Machine-learning estimates, not calculations

| crystal | method | remark | work of separation [J/m²] |
|---|---|---|---|
| Ca(111) on LiGaO2(100) (β-NaFeO2 structure) | estimated r²SCAN+rVV10 | this method failed a lab check: a work of adhesion's change between two substrates | 2.34 |
| P6/mmm YB2(10-11) on F-43m CuI(110) | estimated r²SCAN+rVV10 | this method failed a lab check: work of separation | 1.51 |
| Sb(0001) bonded to Cu2O(111) | estimated r²SCAN+rVV10 | this method failed a lab check: a work of adhesion's change between two substrates | 0.89 |
| P63/mmc Hf3Al3C5(0001) on R-3m B13C2(01-12) | estimated r²SCAN+rVV10 | - | 3.45 |
| R-3m B13C2(0001) on P63/mmc MoS2(0001) | estimated r²SCAN+rVV10 | this method failed a lab check: work of separation | 1.25 |
| Im-3m Cs(110) on Pnma LaYO3(001) | estimated r²SCAN+rVV10 | this method failed a lab check: work of separation | 0.3 |
| trigonal InSiTe3(0001) on a cubic Tl2PtCl6(111) substrate | estimated r²SCAN+rVV10 | - | 0.32 |
| cubic Fe(110) on a hexagonal CaAgP(0001) substrate | estimated r²SCAN+rVV10 | this method failed a lab check: work of separation | 1.34 |
| cubic BN(111)A on a hexagonal Na3As(0001) substrate | estimated r²SCAN+rVV10 | - | 1.24 |
| Al(001) on ZnO(10−10) (wurtzite structure) | estimated r²SCAN+rVV10 | this method failed a lab check: a work of adhesion's change between two substrates | 1.77 |
| P6/mmm YbSi2(11-20) on Pm-3m HoRh(111) | estimated r²SCAN+rVV10 | - | 3.2 |
| cubic BP(100) on a monoclinic MgV2O6(10-1) substrate | estimated r²SCAN+rVV10 | - | 1.59 |
| tetragonal In(101) on a tetragonal CuAlSe2(101) substrate | estimated r²SCAN+rVV10 | this method failed a lab check: work of separation | 0.65 |
| Y(0001) on Pd-ended PdCoO2(0001) (delafossite structure) | estimated r²SCAN+rVV10 | this method has passed no lab check, and failed one on pairs that react | 4.99 |
| tetragonal Nb4N5(100) on a trigonal PtS2(0001) substrate | estimated r²SCAN+rVV10 | this method failed a lab check: work of separation | 1.06 |
| tetragonal TiAl(001) on an orthorhombic Bi2TeO5(100) substrate | estimated r²SCAN+rVV10 | this method failed a lab check: work of separation | 3.93 |